{"formula": "Ce2BaSe3", "sg": "#164", "xc": "ML-r²SCAN+rVV10", "ρλ along the most favorable axis [×10⁻¹⁶ Ω m²]": 28.5}
{"formula": "Ca2TiMn4Ge3", "sg": "P-4m2", "xc": "ML-r2SCAN", "ρλ along the most favorable axis [×10⁻¹⁶ Ω m²]": 32.8}
{"formula": "IrMoBaP2", "sg": "#166", "xc": "ML-r2SCAN", "ρλ along the most favorable axis [×10⁻¹⁶ Ω m²]": 16.9}
{"formula": "Rh3Ir3Ag8Zr2Ca4", "sg": "#2", "xc": "ML-r2SCAN", "ρλ along the most favorable axis [×10⁻¹⁶ Ω m²]": 18.6}
{"formula": "GaPd7As2Te2", "sg": "#139", "xc": "ML-r2SCAN", "ρλ along the most favorable axis [×10⁻¹⁶ Ω m²]": 12.6}
{"formula": "Ni4Zr3Si2", "sg": "#12", "xc": "ML-r2SCAN", "ρλ along the most favorable axis [×10⁻¹⁶ Ω m²]": 10.3}
{"formula": "Na3F", "sg": "#123", "xc": "ML-r²SCAN+rVV10", "ρλ along the most favorable axis [×10⁻¹⁶ Ω m²]": 16.4}
{"formula": "Zn11PdMg17", "sg": "#8", "xc": "ML-r2SCAN", "ρλ along the most favorable axis [×10⁻¹⁶ Ω m²]": 16.8}
{"formula": "Rh4VGe2", "sg": "#166", "xc": "ML-r2SCAN", "ρλ along the most favorable axis [×10⁻¹⁶ Ω m²]": 31.9}
{"formula": "Pb4La5", "sg": "#62", "xc": "ML-r2SCAN", "ρλ along the most favorable axis [×10⁻¹⁶ Ω m²]": 85}
{"formula": "Ir6Co4Hf5Y3Ca2", "sg": "#63", "xc": "ML-r2SCAN", "ρλ along the most favorable axis [×10⁻¹⁶ Ω m²]": 21.6}
{"formula": "Sn3InBa2", "sg": "#6", "xc": "ML-r2SCAN", "ρλ along the most favorable axis [×10⁻¹⁶ Ω m²]": 25.7}